Estimated by a model fitted to DFT

{"compound": "MgO", "space_group": "Fm-3m", "system": "Se on O's site next to interstitial C", "method": "surrogate HSE06", "remark": "shallow levels aren't counted", "transition level above valence band (0/-1) [eV]": 4.78}
{"compound": "α-quartz silicon(IV) oxide", "space_group": "P3_221", "system": "lithium–sodium defect pair (Li(i)–Na(Si))", "method": "estimated HSE06", "remark": "shallow levels aren't counted", "transition level above valence band (+2/+1) [eV]": 0.34}
{"compound": "theta-aluminum(III) oxide", "system": "tantalum–fluorine defect pair (Ta(Al)–F(O))", "method": "ML-predicted HSE06", "binding energy (positive if they attract) (Fermi level at the valence band's top) [eV]": -1.15}
{"compound": "monoclinic HfO2", "space_group": "P21/c", "system": "Fe on Hf's site next to Y on Hf's site", "method": "estimated HSE06", "remark": "shallow levels aren't counted", "transition level above valence band (0/-1) [eV]": 0.95}